Learned estimates of DFT results for materials that may not exist (not simulated directly).

formula, functional, interface dipole [eV]
Ag(110) deposited on WSe2(0001), ML-r2SCAN+rVV10, 0.2
Cm ScAl3N4(010) [wurtzite (11-20)] on R-3m LaCuO2(01-12), ML-r2SCAN+rVV10, 0.6
ScVO4(110) deposited on NaBr(100), ML-r2SCAN+rVV10, 0.4
I4/mmm Rb2HgO2(001) on I41/amd NbBO4(110), ML-r2SCAN+rVV10, -2.2
P-3m1 MgBe2N2(10-11) on R-3c LaAlO3(01-12), ML-r2SCAN+rVV10, 1.2
F-43m LiAlSi(110) on F-43m InP(110), ML-r2SCAN+rVV10, -0.5
GeSb2Te4(0001) deposited on GaAs(110), ML-r2SCAN+rVV10, -0.1
δ-NbN(100) deposited on InGaO3(0001), ML-r2SCAN+rVV10, -1.4
"monoclinic Al2O3(100) deposited on Zn2SnO4(100) [spinel (110)], fit 2", ML-r2SCAN+rVV10, 0.0
MoO3(100) deposited on YTaO4(010), ML-r2SCAN+rVV10, -0.4
I4/mmm NbGa3(001) on F-43m BP(100), ML-r2SCAN+rVV10, -0.8
Nd2O3(0001) deposited on NaTmS2(0001), ML-r2SCAN+rVV10, 1.1